Surrogate-model predictions

With ML-estimated r2SCAN+rVV10, we obtain for cubic LuRh₂(110)/cubic SrMg(110) a work of separation of 2.7 J/m².
With ML-estimated r2SCAN+rVV10, we obtain for cubic TaC(100)/cubic MgAu(111) a work of separation of 1.6 J/m².